Neural-network predictions:

formula; symmetry; system; method; remark; result
triclinic MgGa2GeO6; No. 2; -; ML-r²SCAN; -; electronic permittivity 3.4
monoclinic Ti4Rh3Pd2; No. 12; -; ML-r²SCAN; -; formation energy -0.7 eV/atom
BaZrO3/KNbO3 interface grown on BaSnO3(001); -; -; an ML model of a dielectric-dependent hybrid+SOC; this method failed a lab check; electron barrier from the first layer into the second -2.0 eV
orthorhombic Ba2LaInO5; No. 36; vacancy on the O sublattice; ML-r2SCAN with HSE06 band edges; further charges may be stable; transition level above valence band (0/-1) 3.7 eV
cubic tungsten (W); No. 223; isolated Ag impurity; ML-r²SCAN; -; heat of solution from its element 2.4 eV
ScAlO3(100)/InF3(10-14); -; -; ML-r2SCAN+rVV10 with HSE06 band edges; -; valence offset (film less substrate) 2.6 eV
orthorhombic In7CuRh8; No. 62; -; ML-r²SCAN; -; resistivity at 300 K 12 μΩ cm
tetragonal Ba2InO4; No. 139; -; ML-r2SCAN+rVV10; -; predicted band gap 0.0 eV
triclinic La6AlZn3Ni3Sn3O24; No. 1; -; ML-r2SCAN+U; -; electron effective mass 2.6 m_e
amorphous 60.5La2O3–14.9Nb2O5–24.6HfO2 (mol%); -; -; ML-r2SCAN+rVV10; a learned potential made the glass; Young's modulus 87 GPa
monoclinic TaVMo2B4; No. 8; -; ML-r²SCAN; -; predicted band gap 0.0 eV
a-Si35Te65; -; -; ML-r2SCAN+D3; a learned potential made the glass; formation energy 0.0 eV/atom
triclinic Ti4Sn14IrSbO40; No. 2; -; ML-r²SCAN; -; electron effective mass 1.2 m_e
monoclinic C12H12O6P2; No. 14; -; ML-r2SCAN+rVV10; -; predicted band gap 3.3 eV
Sb(0001) in contact with Al-terminated Ti3AlC2(0001); -; -; ML-r2SCAN+rVV10; this method failed a lab check; work of separation 0.8 J/m²
PbIn4Te7; I-42d; Mg on In's site; ML-DD-RSH-CAM; further charges may be stable; transition level above valence band (0/-1) 0.1 eV
hexagonal Co13Rh3; No. 187; -; ML-r²SCAN; -; predicted band gap 0.0 eV
tetragonal Li8Te3S; No. 139; (100) facet; ML-r²SCAN; -; ionization potential 4.9 eV
orthorhombic Cs2NiCrS4; No. 70; (010) facet; ML-r2SCAN+rVV10; -; ionization potential 3.4 eV
amorphous Si47Sc35Al12La6 oxynitride with 26% N; -; -; ML-HSE; a learned potential made the glass; predicted gap with tail states 4.3 eV
amorphous 90.5Ta2O5–9.5TeO2 (mol%); -; -; ML-r2SCAN+rVV10; a learned potential made the glass; density 7.4 g/cm³
Ni7Al2O10; P-1; -; ML-r2SCAN+U; -; electron effective mass 4 m_e
CdZn3S4; P3m1; Zn migration by the interstitial mechanism, charge: 2, path: the easiest; ML-r2SCAN+rVV10 on a learned potential's paths; -; migration barrier 0.7 eV
rhombohedral Na3Rb6Tl3Re12Te29Se; No. 146; temperature: 300; ML-r2SCAN+rVV10; -; mean lattice thermal conductivity with one isotope of each element at 300 K by the Boltzmann equation in r2SCAN 0.24 W/(m K)
a-Al0.76B0.24O0.947N0.368; -; -; ML-r²SCAN; a learned potential made the glass; static dielectric constant 8
amorphous Ga15Ge14Te71; -; -; ML-r2SCAN+D3; a learned potential made the glass; formation energy -0.1 eV/atom
triclinic Ga2Ni13; No. 2; -; ML-r²SCAN; -; formation energy -0.1 eV/atom
stack of two AlGeS monolayers; -; -; ML-r2SCAN+rVV10; this method failed a lab check; work of separation 0.25 J/m²
amorphous 75.8SiO2–16.8La2O3–7.5Ta2O5 (mol%); -; -; ML-r²SCAN; a learned potential made the glass; predicted gap with tail states 4.3 eV
monoclinic zinc diarsenide (ZnAs2); No. 15; substitutional Se on the As site; ML-HSE; further charges may be stable; transition level above valence band (0/-1) 0.9 eV
CuZn(110) on BaF2(110) (fluorite structure); -; -; ML-r2SCAN+rVV10 with HSE06 band edges; -; electron barrier 3.7 eV
amorphous Si14Te61Se25; -; -; ML-r2SCAN with HSE06's shift; "a learned potential made the glass; this method failed a lab check"; predicted Tauc gap 0.8 eV